Inset: Er2Sc2Ag2S7; ML-estimated electron effective mass = 0.50 m₀.

pretty sure the ML-estimated bandgap of Na13Mn2TlCoS10 is 2.10 eV

Table 1. Selected properties of FeF. ML-estimated formation enthalpy: -1.73 eV/atom

# room-temperature ML-estimated bandgap for W0.6Mo0.4O3
value = '2.9 eV'